1. junction between In0.375Ga0.625As0.25Sb0.75 and In0.75Ga0.25As0.625Sb0.375, coherently strained to (001)-oriented GaSb: ML-HSE06 + spin-orbit coupling (remark: this method failed a lab check) conduction band lineup (second layer measured from the first layer) -0.3 eV
2. Al0.25Ga0.75N/In0.0625Al0.6875Ga0.25N on In0.1875Al0.8125N(10−10): ML-HSE06 + spin-orbit coupling (remark: this method failed a lab check) conduction band lineup (second layer measured from the first layer) 0.3 eV
3. junction between Ge and Si0.90625Ge0.0625Sn0.03125, coherently strained to (001)-oriented Si0.5Ge0.5: ML-HSE06 + spin-orbit coupling (remark: this method failed a lab check) conduction band lineup (second layer measured from the first layer) -0.6 eV
4. junction between Ga0.875In0.125Sb and Al0.9375In0.0625Sb, coherently strained to (001)-oriented InP: ML-HSE06 + spin-orbit coupling (remark: this method failed a lab check) conduction band lineup (second layer measured from the first layer) 0.0 eV
5. junction between InP and GaSb0.125As0.875, coherently strained to (001)-oriented InP: ML-HSE06 + spin-orbit coupling (remark: this method failed a lab check) conduction band lineup (second layer measured from the first layer) -0.1 eV
6. junction between InSb0.0625As0.9375 and Al0.8125In0.1875P, coherently strained to (110)-oriented InAs: ML-HSE06 + spin-orbit coupling (remark: this method failed a lab check) conduction band lineup (second layer measured from the first layer) 0.5 eV
7. junction between Al0.75Ga0.25As0.5625P0.4375 and GaP0.8125As0.1875, coherently strained to (110)-oriented GaAs: ML-HSE06 + spin-orbit coupling (remark: this method failed a lab check) conduction band lineup (second layer measured from the first layer) 0.1 eV
8. junction between Al0.875In0.125N and Ga0.4375Al0.5625N, coherently strained to (0001)-oriented Al0.3125Ga0.6875N: ML-HSE06 + spin-orbit coupling (remark: this method failed a lab check) conduction band lineup (second layer measured from the first layer) 0.1 eV